crystal & symmetry & case & theory & energy of formation [eV] \\
\hline
La2Si2O7 & P-1 & neutral O vacancy, O-rich & ML-DFT-r2SCAN & 5.5 \\
S3CrN3 & P63/m & neutral Cr vacancy, Cr-rich & ML-DFT-r2SCAN & 4.9 \\
trigonal GaSnSe$_{3}$ & P-31m & neutral V$_{Se}$ defect, Se-rich chemical potentials & ML-r2SCAN+rVV10 & 1.3 \\
orthorhombic Ga$_{5}$As$_{3}$Se$_{3}$ & Pmm2 & neutral V$_{Se}$ defect, Se-rich chemical potentials & ML-DFT-r2SCAN & 2.0 \\
orthorhombic Pr$_{2}$SiN$_{3}$ & Cmce & neutral V$_{N}$ defect, N-rich chemical potentials & ML-DFT-r2SCAN & 3.4 \\
monoclinic Hf$_{5}$In$_{4}$Ru$_{6}$Sb$_{2}$U & #5 & $\mathrm{Vac_{In}}^{×}$, In-rich conditions & ML-DFT-r2SCAN & 2.6 \\
BaSr8Ca3 & P-31m & neutral Ca vacancy, Ca-rich & ML-DFT-r2SCAN & 0.8 \\
tetragonal InTiTaO$_{6}$ & P4$_{2}$nm & neutral V$_{O}$ defect, O-rich chemical potentials & ML-DFT-r2SCAN & 4.6 \\
tetragonal LaNi$_{2}$Zn$_{9}$ & I4$_{1}$/amd & neutral V$_{Zn}$ defect, Zn-rich chemical potentials & ML-DFT-r2SCAN & 1.0 \\
monoclinic PdNbO$_{3}$ & P2$_{1}$/c & neutral V$_{Pd}$ defect, Pd-rich chemical potentials & ML-DFT-r2SCAN & 0.0 \\
hexagonal ZrNi$_{3}$V$_{4}$ & P6$_{3}$/m & neutral v$_{Zr}$ defect, Zr-rich chemical potentials & ML-DFT-r2SCAN & 3.6 \\
Sc4InC2Bi & P-6m2 & neutral C vacancy, C-rich & ML-DFT-r2SCAN & 2.4 \\